Predictions of a model fitted to DFT for real and hypothetical materials (not first-principles results).

| crystal | space group | case | method | remark | result |
|---|---|---|---|---|---|
| amorphous Ge30Sb29Se17Te24 | - | - | ML-r2SCAN+rVV10 | a learned potential made the glass | E_form 0.02 eV atom⁻¹ |
| P42/mnm IrO2(110) on Pna21 ZnSiN2(100) | - | - | ML-r2SCAN+rVV10 | this method failed a lab check | work of separation 2.19 J m-2 |
| RbFe₃V₂O₁₀ | R3 | - | ML-r2SCAN+U | - | formation enthalpy -2.01 eV atom⁻¹ |
| SrMnF4 | C2/c | - | ML-r2SCAN+U | - | effective hole mass 15.7 m₀ |
| Sm₃Pd₈Sb₄ | Fm3̄m | - | ML-r²SCAN | - | formation enthalpy -0.88 eV atom⁻¹ |
| Hg₂CdTe₂S | Cmc2₁ | Nᵢ | an ML model of the study of a defect (r2SCAN+rVV10, against HSE06's band edges) | further charges may be stable | defect formation energy E_f (EF at midgap, most favorable chemical potentials) 3.97 eV |
| CuAs₂S₃I | Cm | (010)-oriented surface | ML-r²SCAN | - | ionisation energy 5.42 eV |
| C₁₂H₁₂Cl₄V₂Sb₆ | C2/c | (111̄)-oriented surface, from the bulk band edges | ML-r2SCAN+rVV10 | - | ionisation energy 4.88 eV |
| Hf₃GeO₈ | I4̄2m | Hᵢ | an ML model of the study of a defect (r2SCAN, against HSE06's band edges) | further charges may be stable | defect formation energy E_f (EF at midgap, most favorable chemical potentials) 1.46 eV |
| PtPb4 on Si(001), with segregated Sb | - | - | ML-r²SCAN | - | interfacial energy 0.60 J m-2 |
| Zr (101̄0)–monolayer MoSSe (S side down) interface | - | - | ML-r2SCAN+rVV10 with HSE06 band edges | this method failed a lab check | barrier height ΦBn 0.90 eV |
| ZrSiTe–monolayer PdSe₂ interface | - | - | ML-r2SCAN+rVV10 | - | unrelaxed work of separation W_sep 0.29 J m-2 |